Calculated results with some random noise added

Within approximate HSE06, a single O vacancy as a nearest neighbour of Y occupying one Hf site in monoclinic HfO2 is found to have a binding energy (positive if they attract) (Fermi level at mid-gap) of 0.83 eV.